Predictions of a model fitted to DFT for known or invented materials (not calculations).

Ag9Al2Sr (No. 141) by ML-r2SCAN => ΔH_f -0.12 eV/atom
Au2P2Pd2S6 (No. 12) by ML-HSE06 => estimated VBM–CBM gap 1.67 eV
Bi2Si2O7 (C2/m), In on Si's site, in the growth that favours it most by ML-r2SCAN with HSE06 band edges (remark: further charges may be stable) => defect formation enthalpy with the Fermi energy at midgap 0.83 eV
SnO2–HfO2–In2O3 glass (49.5 mol% SnO2, 45.3 mol% HfO2, 5.3 mol% In2O3) by ML-r2SCAN+rVV10 (remark: a learned potential made the glass) => Young's modulus E 134 GPa
Ca4Ga3Bi (Pmm2), (001) surface by ML-r2SCAN => γ_surf 0.46 J m-2
Al4HfRh5 (No. 123) by ML-r2SCAN => ΔH_f -1.11 eV/atom
junction between ZnSe and AlP1−xSbx (x = 0.25), pseudomorphic on In0.375Al0.625As(001) by ML-HSE06 + spin-orbit coupling (remark: this method failed a lab check) => conduction-band edge of AlP0.75Sb0.25 above that of ZnSe -0.08 eV
Ir2RhZr3 (No. 71), (110) surface plane by ML-r2SCAN => γ_surf 1.86 J m-2
TiN (001) on top of wurtzite-type GaN (11−20) by ML-r2SCAN+rVV10 (remark: this method failed a lab check) => W_sep 1.28 J m-2
La4O24Pt3Y8 (No. 36) by ML-r2SCAN (remark: without LO-TO splitting) => highest optical phonon frequency at Γ 673 1/cm
β-Al0.5In0.25Ga1.25O3/β-AlGaO3 on β-AlGaO3(−201) by an ML model of a dielectric-dependent hybrid + spin-orbit coupling (remark: this method failed a lab check) => valence-band edge of β-Al0.5In0.25Ga1.25O3 above that of β-AlGaO3 0.43 eV
junction between BaxSr1−xTiO3 (x = 0.5) and Ba0.5Pb0.5Sn0.25Ti0.75O3, pseudomorphic on YInO3(001) by an ML model of a dielectric-dependent hybrid + spin-orbit coupling (remark: this method failed a lab check) => valence-band edge of Ba0.5Sr0.5TiO3 above that of Ba0.5Pb0.5Sn0.25Ti0.75O3 -0.26 eV